Surrogate-model predictions

| Compound | Functional | Remark | Work of separation [J/m²] |
|---|---|---|---|
| Pm-3m YMg(100) on Fm-3m MnS(100) | ML-estimated r²SCAN+rVV10 | this method failed a lab check: work of separation | 2.14 |